About these data: all values are estimated by a machine-learned model of the named method and are neither calculated nor measured. Some random noise has been added.

This section concerns Al3Sc(111) on TiSi2(001) (C49 structure) with Cl at 13.4 atoms per nm² where the two meet (remark: this method has passed no lab check, and failed one on pairs that react), whose relaxed separation energy per unit area in ML-estimated r2SCAN+rVV10 is 0.34 J/m2.
Result for an interface holding 1.1e15 atoms/cm² of H between Mo(110) and C-ended W2C(110) (ζ-Fe2N structure) (remark: not checked against measurements), ML-estimated r2SCAN level, work of separation (relaxed, with the impurity staying on whichever surface gives the lower energy): about 2.4 J/m2.
In the ML-estimated r2SCAN description of the TiN(001)/MgO(110) (rock salt structure) stack with a sheet density of 9.4e14 C atoms per cm² between the layers (remark: not checked against measurements), the work of separation is 0.8 J/m².
The ML-estimated r2SCAN+rVV10 value of the relaxed work of adhesion for Cu(111)/anti-anatase-type Mo2N(001) with Cl at a dose of 7.4e14 cm^-2 between film and substrate (remark: this method has passed no lab check, and failed one on pairs that react) is 0.8 J/m².
ML-estimated r2SCAN puts the work of separation (relaxed, with the impurity staying on whichever surface gives the lower energy) for a film of Cu(111) on In2O3(0001) (corundum structure) with a sheet density of 6.4e14 Cl atoms per cm² at the interface (remark: not checked against measurements) at 0.06 J/m².
The value we adopt for the ML-estimated r2SCAN work of separation of the interface between Bi(0001) and RuB2(110) (ruthenium diboride structure) containing 7.6e14 atoms/cm² of N (remark: not checked against measurements) is 0.48 J/m2.
Checked the ML-estimated r2SCAN relaxed work of separation for a film of Na(110) on baddeleyite-type ZrO2(111) with 13.2 atoms of Ti per square nanometre at the interface (remark: not checked against measurements) and got 1.2 J/m2.
With the ML-estimated r2SCAN functional, the relaxed work of separation for the AgMg(110)/fluorite-type CoSi2(111) boundary decorated with O impurities at 1.3e15 cm⁻² (remark: not checked against measurements) works out to 3.1 J/m2.
ML-estimated r2SCAN+rVV10 work of adhesion (energy per area to part the interface into relaxed surfaces, leaving the impurity where the energy is lower) for the Ir(111)/Sr-ended SrHfO3(010) (orthorhombic perovskite structure) stack with 0.60 ML of O between the layers (remark: this method failed a lab check: a work of adhesion's change between two substrates): 0.95 J/m².
The predicted separation energy per unit area (after relaxation, impurity kept on the side that minimizes the energy) for the RuAl(110)/ScB2(10-11) (aluminium diboride structure) boundary decorated with 8.4 atoms of F per square nanometre (remark: not checked against measurements), using ML-estimated r2SCAN, is 0.2 J/m².
Going by ML-estimated r2SCAN, the relaxed work of adhesion for a layer of Ag(111) on a substrate of W-ended WC(0001) (tungsten carbide structure) with Cl at 1.00 monolayer coverage sandwiched between them (remark: not checked against measurements) should be 1.2 J/m2.
With ML-estimated r2SCAN+rVV10, the work of adhesion (energy per area to part the interface into relaxed surfaces, leaving the impurity where the energy is lower) for Co(0001)/TiC(110) (rock salt structure) with 1.3e15 atoms/cm² of H between film and substrate (remark: this method has passed no lab check, and failed one on pairs that react) is about 2.76 J/m2.
Turning to the Bi(0001)/Sc-ended aluminium diboride-type ScB2(0001) interface with 4.5 atoms/nm² of S (remark: not checked against measurements), the ML-estimated r2SCAN relaxed adhesion energy (work per area to split the interface, minimized over which surface keeps the impurity) amounts to about 0.22 J/m².
For a layer of Ca(001) on a substrate of rhenium diboride-type ReB2(11-20) with a sheet density of 8.9e14 B atoms per cm² sandwiched between them (remark: this method has passed no lab check, and failed one on pairs that react), we find the ML-estimated r2SCAN+rVV10 interfacial work of separation (both surfaces relaxed, impurity retained by the one that binds it more strongly) to be about 3.2 J/m².
Question: For Pt(001)/SrF2(111) (fluorite structure) with 2.6e14 atoms/cm² of O between film and substrate (remark: this method failed a lab check: a work of adhesion's change between two substrates), what is the impurity-modified work of separation in ML-estimated r2SCAN+rVV10? Answer: 0.49 J/m².
For a film of Zn(0001) on V-ended A15-type V3Si(111) with P at a dose of 1.1e15 cm^-2 at the interface (remark: this method has passed no lab check, and failed one on pairs that react), the work of separation after relaxation expected from ML-estimated r2SCAN+rVV10 is 1.06 J/m².
In ML-estimated r2SCAN+rVV10, the work of separation (relaxed separated slabs minus the joined interface, per unit area, with the impurity on its preferred side) associated with YVO4(100) (zircon structure) covered first with 1.2e15 atoms/cm² of B and then with CuPd(110) (remark: this method failed a lab check: a work of adhesion's change between two substrates) is 0.96 J/m².
